Estimated by a model fitted to DFT

surrogate r2SCAN+rVV10 run on P6/mmm YB2(11-20) on I4/mmm ZrAl3(001) finished: work of interfacial separation = 2.6 J m-2
surrogate r2SCAN+rVV10 run on Pm-3m TmIn3(100) on Fm-3m CaS(100) (remark: this method failed a lab check: work of separation) finished: work of interfacial separation = 0.67 J m-2
surrogate r2SCAN+rVV10 run on P6_3/mmc Hf(0001) on I4_1/a BaMoO4(101) (remark: this method failed a lab check: work of separation) finished: work of interfacial separation = 1.92 J m-2
surrogate r2SCAN+rVV10 run on I4/mmm Pt2Si(101) on R-3m Pt2Te3(0001) finished: work of interfacial separation = 1.63 J m-2
surrogate r2SCAN+rVV10 run on Pnnm CrB4(100) on Pm-3m TiRu(110) finished: work of interfacial separation = 5.49 J m-2
surrogate r2SCAN+rVV10 run on Fm-3m CoSi2(110) on Fd-3m NdPt2(100) finished: work of interfacial separation = 3.38 J m-2
surrogate r2SCAN+rVV10 run on I4/m Ti5Se4(100) on Pm-3m MgAu(110) finished: work of interfacial separation = 0.88 J m-2
surrogate r2SCAN+rVV10 run on Pm-3m MgAg(100) on Pm-3m ZrRu(111) finished: work of interfacial separation = 3 J m-2